# Predictions of a model fitted to DFT (not simulated directly)

(1-10)-oriented C13H8Br2INO surface (#2), from the bulk band edges; ML-hybrid DFT (HSE06); ionization energy 6.01 eV
(110)-oriented K2Ag2TiS4 surface (#21), from the bulk band edges; ML-hybrid DFT (HSE06); ionization energy 4.33 eV
(10-14)-oriented PtBrCl surface (#166), from the bulk band edges; ML-hybrid DFT (HSE06); ionization energy 6.93 eV
(001)-oriented CsInP2S7 surface (#5), from the bulk band edges; ML-r2SCAN+rVV10; ionization energy 5.28 eV
(11-20)-oriented BaYZn3GaO7 surface (#186), from the bulk band edges; ML-hybrid DFT (HSE06); ionization energy 6.88 eV
AlTl2AsN4 (Ama2), (010) surface, from the bulk band edges; ML-hybrid DFT (HSE06); ionization energy 4.75 eV
(01-1)-oriented HgRh2(P2O7)2 surface (#2), from the bulk band edges; ML-DFT (r2SCAN); ionization energy 6.93 eV
(014)-oriented zinc ferrite surface (#11), from the bulk band edges; ML-r2SCAN+U; ionization energy 6.13 eV
BaZn2V2O8 (R-3), (0001) surface, from the bulk band edges; ML-DFT (r2SCAN); ionization energy 5.73 eV
(102)-oriented tungsten sulfoselenide surface (#6), from the bulk band edges; ML-hybrid DFT (HSE06); ionization energy 5.38 eV
(11-20)-oriented MgPtF6 surface (#160), from the bulk band edges; ML-hybrid DFT (HSE06); ionization energy 10.80 eV
Rh2GeO5 (Pnma), (001) surface, from the bulk band edges; ML-DFT (r2SCAN); ionization energy 6.54 eV
Fr2ScBr5 (P4/mmm), (101) surface, from the bulk band edges; ML-r2SCAN+rVV10; ionization energy 6.37 eV
(021)-oriented LiAc4AuO8 surface (#65), from the bulk band edges; ML-DFT (r2SCAN); ionization energy 4.85 eV
(001)-oriented Mg(BC4N4)2·6H2O surface (#2), from the bulk band edges; ML-r2SCAN+rVV10; ionization energy 7.08 eV
(001)-oriented C15H12F3N3 surface (#2), from the bulk band edges; ML-r2SCAN+rVV10; ionization energy 5.85 eV